Estimates for ideal, clean interfaces

## orthorhombic Ba2ZnSb2(011) with a rhombohedral RbLuSe2(0001) overlayer
ML-predicted r²SCAN+rVV10 results
work of separation: 0.2 J/m²

## cubic PrB6(111) with a 3C-Ag(100) overlayer
ML-predicted r²SCAN+rVV10 results
work of separation: 1.5 J/m²

## tetragonal PdS(101) with an orthorhombic Na2PtO2(001) overlayer
ML-predicted r²SCAN+rVV10 results
work of separation: 0.9 J/m²

## trigonal PtS2(0001) with a body-centered cubic Ta(111) overlayer
ML-predicted r²SCAN+rVV10 results
remark: this method failed a lab check: work of separation
work of separation: 3.5 J/m²

## monoclinic Cu2SiSe3(010) with a cubic ScNiSb(110) overlayer
ML-predicted r²SCAN+rVV10 results
work of separation: 1.5 J/m²

## hexagonal Ta2AlC(0001) with a tetragonal Pt2Si(100) overlayer
ML-predicted r²SCAN+rVV10 results
work of separation: 4.6 J/m²

## R-3m Y2C(10-14) on Ibam Ba2ZnSb2(010)
ML-predicted r²SCAN+rVV10 results
remark: this method failed a lab check: work of separation
work of separation: 0.9 J/m²

## C2/m TaAs2(10-1) on Fd-3m YNi2(111)
ML-predicted r²SCAN+rVV10 results
work of separation: 2.8 J/m²

## rhombohedral CuGaO2(01-12) with a cubic ZrRu(100) overlayer
ML-predicted r²SCAN+rVV10 results
remark: this method failed a lab check: work of separation
work of separation: 2.8 J/m²

## monoclinic NdPO4(010) with a body-centered cubic W(110) overlayer
ML-predicted r²SCAN+rVV10 results
remark: this method failed a lab check: work of separation
work of separation: 1.2 J/m²

## orthorhombic AlGaN2(100) [wurtzite (11-20)] with a cubic YH2(110) overlayer
ML-predicted r²SCAN+rVV10 results
remark: this method failed a lab check: work of separation
work of separation: 1.7 J/m²

## Pm-3m ZrRh3(110) on Fd-3m MgAl2O4(100)
ML-predicted r²SCAN+rVV10 results
remark: this method failed a lab check: work of separation
work of separation: 2.7 J/m²

## Cmce CoGe2(110) on Cmcm YSi(001)
ML-predicted r²SCAN+rVV10 results
work of separation: 2.7 J/m²

## Pm-3m ScPd3(100) on Cmme Pb2OClF(010)
ML-predicted r²SCAN+rVV10 results
remark: this method failed a lab check: work of separation
work of separation: 0.9 J/m²

## SnSe(100) [Pnma] with a tetragonal Co2B(110) overlayer
ML-predicted r²SCAN+rVV10 results
remark: this method failed a lab check: work of separation
work of separation: 2.1 J/m²

## cubic RuSi(100) with a cubic PbTe(110) overlayer
ML-predicted r²SCAN+rVV10 results
work of separation: 1.3 J/m²

## Fm-3m SrO(100) on Fm-3m NaBr(100)
ML-predicted r²SCAN+rVV10 results
work of separation: 0.4 J/m²

## P-3m1 Ba5Nb4O15(0001) on Fd-3m Ge(110)
ML-predicted r²SCAN+rVV10 results
work of separation: 0.4 J/m²

## cubic Rb2O(111) with a ReO3-type UO3(110) overlayer
ML-predicted r²SCAN+rVV10 results
work of separation: 0.8 J/m²

## γ-Ni(111) with a B2 PrHg(110) overlayer
ML-predicted r²SCAN+rVV10 results
work of separation: 3.1 J/m²

## hexagonal InGaO3(0001) with a tetragonal W2B(001) overlayer
ML-predicted r²SCAN+rVV10 results
remark: this method failed a lab check: work of separation
work of separation: 3.1 J/m²

## Cmcm LaRh(010) on I4/mmm TiAl3(112)
ML-predicted r²SCAN+rVV10 results
work of separation: 2.1 J/m²

## hexagonal TaSi2(10-10) with a hexagonal C(0001) overlayer
ML-predicted r²SCAN+rVV10 results
work of separation: 0.9 J/m²

## cubic Co2MnSi(111) with a MgCu2-type YNi2(111) overlayer
ML-predicted r²SCAN+rVV10 results
work of separation: 3.8 J/m²